* K(110) deposited on rutile-type ZnF2(110): ML-r²SCAN+rVV10 with HSE06 band edges Schottky barrier height for electrons 0.22 eV
* orthorhombic Ag2HfSiO5 (Cmcm): ML-r2SCAN effective mass of a hole (m*h) 3.02 m0